Estimated by a model fitted to DFT

crystal	symmetry	case	functional	result
α-quartz germanium(IV) oxide	P3₁21, no. 152	complex of the hydrogen interstitial and the hydrogen interstitial (Hᵢ–Hᵢ)	ML-DFT-HSE06	binding energy of the complex (energy released on pairing) for (Hᵢ-Hᵢ)× formed from Hᵢ′ + Hᵢ• 2.64 eV
wurtzite beryllium monoxide	P6₃mc, no. 186	complex of a phosphorus atom occupying a beryllium lattice site and the iron interstitial (P_Be–Feᵢ)	ML-DFT-HSE06	binding energy of the complex (energy released on pairing) for (P_Be-Feᵢ)••• formed from P_Be• + Feᵢ•• -1.13 eV
baddeleyite-type hafnium(IV) oxide	-	complex of a magnesium atom occupying a hafnium lattice site and the oxygen self-interstitial (Mg_Hf–Oᵢ)	surrogate DFT-HSE06	binding energy of the complex (energy released on pairing) for (Mg_Hf-Oᵢ)• formed from Mg_Hf× + Oᵢ• 1.33 eV
beta-gallium sesquioxide	C2/m, no. 12	complex of a scandium atom occupying a gallium lattice site and the manganese interstitial (Sc_Ga–Mnᵢ)	ML-estimated DFT-HSE06	binding energy of the complex (energy released on pairing) for neutral pair from neutral constituents 0.13 eV